crystal & symmetry & theory & remark & result \\
\hline
TiAg$_{5}$Hg & P4/nmm & ML-r2SCAN & - & estimated E$_{gap}$ 0.00 eV \\
P63/mmc BN(0001) on Imm2 SrSi6N8(010) & - & ML-r2SCAN+rVV10 & this method failed a lab check & W$_{sep}$ 0.31 J/m^2 \\